SeCl$_3$ (Pmmn)
functional: ML-r2SCAN+rVV10
vibrational Helmholtz free energy at 200 K: -2.4 meV per atom